Surrogate-model predictions

ML-predicted r2SCAN+rVV10 run on Pm-3m BaMoO3(100) on P-3m1 CaI2(0001) (remark: this method failed a lab check: work of separation) finished: work of separation = 0.5 J/m²